- CaZn3O4 [Cm], Al on Zn's site: ML-r2SCAN with HSE06 band edges (remark: further charges may be stable) ε(+/0) − Ev 2.97 eV
- ordered In₀.₇₅Ga₀.₂₅As [P4̄3m], H at an interstitial site: ML-r2SCAN+rVV10 with HSE06 band edges (remark: further charges may be stable) ε(+/0) − Ev 0.56 eV